Machine-learning estimates for known or invented materials (not simulated directly):

compound; method; remark; hole barrier from the first layer into the second [eV]
Zn0.6875Cd0.3125Se/MgS on GaAs(001); ML-HSE06 + SOC; this method failed a lab check; 1.73
Al0.3125Ga0.6875As0.9375Sb0.0625/Ge interface, strained to InP (110); ML-HSE06 + SOC; this method failed a lab check; -0.63
AlSb/Hg0.5Zn0.5Se0.6875Te0.3125 interface, strained to GaSb (001); ML-HSE06 + SOC; this method failed a lab check; 0.38
In0.125Al0.75Ga0.125N/AlN on In0.125Al0.875N(0001); ML-HSE06 + SOC; this method failed a lab check; 0.22
In0.1875Al0.8125As0.8125P0.1875/Cd0.9375Mg0.0625S0.3125Se0.6875 interface, strained to GaAs (001); ML-HSE06 + SOC; this method failed a lab check; 0.48
Mg0.25Zn0.75Se/Zn0.6875Hg0.3125S interface, strained to GaAs (001); ML-HSE06 + SOC; this method failed a lab check; 0.13
Al0.1875Ga0.8125N/In0.125Ga0.875N on ZnO(0001); ML-HSE06 + SOC; this method failed a lab check; -0.19
Ga0.1875In0.8125As/InP0.9375As0.0625 interface, strained to InP (001); ML-HSE06 + SOC; this method failed a lab check; 0.49
Ge0.90625Sn0.09375/Ge0.875Sn0.125 on AlAs(001); ML-HSE06 + SOC; this method failed a lab check; -0.06
Al0.9375In0.0625Sb/Ga0.875In0.125Sb interface, strained to InP (001); ML-HSE06 + SOC; this method failed a lab check; -0.45
CdSe0.625S0.375/Al0.9375In0.0625As interface, strained to InP (001); ML-HSE06 + SOC; this method failed a lab check; -0.66
CdSe/In0.1875Al0.8125As0.75Sb0.25 on Al0.75Ga0.25Sb(001); ML-HSE06 + SOC; this method failed a lab check; -0.89
Hg0.1875Mg0.8125Se/AlP0.1875Sb0.8125 on AlAs0.8125Sb0.1875(001); ML-HSE06 + SOC; this method failed a lab check; -1.76
In0.625Al0.1875Ga0.1875As/Al0.0625Ga0.9375As0.625P0.375 interface, strained to InP (001); ML-HSE06 + SOC; this method failed a lab check; -0.14
In0.0625Ga0.9375As/In0.1875Ga0.8125As0.75Sb0.25 on In0.4375Ga0.5625As(001); ML-HSE06 + SOC; this method failed a lab check; -0.14
Cd0.625Hg0.375Te/CdTe interface, strained to CdTe (110); ML-HSE06 + SOC; this method failed a lab check; 0.20